Estimates from a network trained on simulations for real and hypothetical materials (not calculations).

With an ML model of a learned potential, we obtain for a-Si₀.₇₆Ti₀.₁₆Ta₀.₀₈O₂.₀₄ a density of 2.71 g/cm³. With an ML model of a learned potential, we obtain for a-Al₀.₄₆Si₀.₃Mg₀.₁₃Ti₀.₁₁O₁.₆₄ a density of 2.73 g/cm³. With an ML model of a learned potential, we obtain for amorphous Si71Al29 oxide a density of 2.31 g/cm³. Calculations on a-Ge₀.₂₃Se₀.₅₈S₀.₁₉ with an ML model of a learned potential yield a density of 3.54 g/cm³. With an ML model of a learned potential, we obtain for amorphous silicon magnesium oxynitride (Mg/(Si+Mg) = 0.04, N/(N+O) = 0.15) a density of 2.38 g/cm³. Calculations on amorphous Ga42Te31Se27 with an ML model of a learned potential yield a density of 4.82 g/cm³. With an ML model of a learned potential, we obtain for amorphous As37Si8Ge7Te28Se20 a density of 4.56 g/cm³. Calculations on a-Si₀.₉₂Sr₀.₀₈O₁.₉₂ with an ML model of a learned potential yield a density of 2.38 g/cm³. With an ML model of a learned potential, we obtain for amorphous silicon aluminum yttrium oxynitride (Al/(Si+Al+Y) = 0.28, Y/(Si+Al+Y) = 0.18, N/(N+O) = 0.36) a density of 3.30 g/cm³. With an ML model of a learned potential, we obtain for amorphous Mg56Si33Ti11 oxynitride with 10% N a density of 2.92 g/cm³. Calculations on amorphous silicon lanthanum oxynitride (La/(Si+La) = 0.21, N/(N+O) = 0.12) with an ML model of a learned potential yield a density of 3.28 g/cm³. With an ML model of a learned potential, we obtain for a-Ge₀.₂₉Te₀.₀₉Se₀.₆₂ a density of 4.11 g/cm³. Calculations on amorphous silicon lanthanum oxynitride (La/(Si+La) = 0.18, N/(N+O) = 0.37) with an ML model of a learned potential yield a density of 3.45 g/cm³. With an ML model of a learned potential, we obtain for a-Ge₀.₁₉Sb₀.₁₅Se₀.₆₆ a density of 4.42 g/cm³. Calculations on amorphous silicon lanthanum strontium oxynitride (La/(Si+La+Sr) = 0.33, Sr/(Si+La+Sr) = 0.12, N/(N+O) = 0.11) with an ML model of a learned potential yield a density of 4.20 g/cm³. With an ML model of a learned potential, we obtain for amorphous Si17Ga76As7 a density of 4.58 g/cm³. With an ML model of a learned potential, we obtain for amorphous Si57Al43 oxynitride with 38% N a density of 2.78 g/cm³. Calculations on amorphous Sr45Ta35S20 oxide with an ML model of a learned potential yield a density of 5.31 g/cm³. With an ML model of a learned potential, we obtain for a-Ge₀.₂₆Te₀.₃₈S₀.₃₆ a density of 4.06 g/cm³. With an ML model of a learned potential, we obtain for a-Si₀.₇Ta₀.₃O₂.₁₅ a density of 3.63 g/cm³. Calculations on amorphous aluminum silicon oxynitride (Si/(Al+Si) = 0.5, N/(N+O) = 0.34) with an ML model of a learned potential yield a density of 2.80 g/cm³. Calculations on a-C₀.₂₁Te₀.₃₄S₀.₄₅ with an ML model of a learned potential yield a density of 3.66 g/cm³. Calculations on a-Si₀.₇₇Sr₀.₁₈Y₀.₀₅O₁.₇₉ with an ML model of a learned potential yield a density of 2.79 g/cm³. Calculations on a-Sb–Te (20 at.% Sb and 80 at.% Te) with an ML model of a learned potential yield a density of 6.08 g/cm³.